At the ML-r²SCAN level, VCrCoNi (Pmm2) shows a bulk modulus of 169 GPa.
According to ML-r2SCAN+rVV10, Ge$_{3}$S$_{2}$I$_{2}$ (P6$_{3}$/m, hexagonal) has a bulk modulus of 18.1 GPa.
According to ML-r²SCAN, TlCa$_{2}$Nb$_{3}$Ru$_{8}$Sn$_{5}$ (P4/mmm, tetragonal) has a bulk modulus of 104 GPa.
According to ML-r²SCAN, Pt3Cu (Cmmm) has a bulk modulus of 250 GPa.